# Output of a DFT surrogate for materials that may not exist

At the ML-r2SCAN on a learned potential's paths level, interstitial Pd diffusion in LiPdBi (F-43m) (path: the easiest) shows a diffusion energy barrier of 0.40 eV.
At the ML-r2SCAN on a learned potential's paths level, migration of the Ru vacancy in NbRu₇ (P-6m2) (path: the easiest) shows a diffusion energy barrier of 1.83 eV.
According to ML-r2SCAN on a learned potential's paths, interstitial C diffusion in CBi₂ (P2) (path: the easiest) has a diffusion energy barrier of 0.80 eV.
At the ML-r2SCAN on a learned potential's paths level, migration of the Zn vacancy in ZnCrN₂ (Pna2₁) (path: the easiest) shows a diffusion energy barrier of 0.94 eV.
At the ML-r2SCAN on a learned potential's paths level, migration of the Sr vacancy in SrF₂ (Fm-3m) (ion charge: 2, path: the easiest) shows a diffusion energy barrier of 2.10 eV.
According to ML-r2SCAN on a learned potential's paths, migration of the O vacancy in CoTeO₃ (Pbca) (ion charge: -2, path: the easiest) has a diffusion energy barrier of 0.63 eV.
According to ML-r2SCAN on a learned potential's paths, N migration by the interstitial mechanism in Fe3PdN (Pm-3m) (path: the easiest) has a diffusion energy barrier of 1.39 eV.
At the ML-r2SCAN on a learned potential's paths level, Pt migration by the vacancy mechanism in Cu2PtTe6 (P-31m) (path: the easiest) shows a diffusion energy barrier of 1.99 eV.
According to ML-r2SCAN on a learned potential's paths, migration of the O vacancy in Ba₂CaZr₃Al₂O₁₂ (Fmm2) (ion charge: -2, path: the easiest) has a diffusion energy barrier of 0.64 eV.
According to ML-HSE06 on a learned potential's paths, migration of the Zn vacancy in tetragonal spinel Zn₂TiO₄ (ion charge: 2, path: the easiest) has a diffusion energy barrier of 0.23 eV.
According to ML-HSE06 on a learned potential's paths, migration of the Be vacancy in BeS (P3₂21) (ion charge: 2, path: the easiest) has a diffusion energy barrier of 1.05 eV.
At the ML-r2SCAN on a learned potential's paths level, migration of the N vacancy in Ga₂SiN₃ (Pmc2₁) (ion charge: 2, path: the easiest) shows a diffusion energy barrier of 2.50 eV.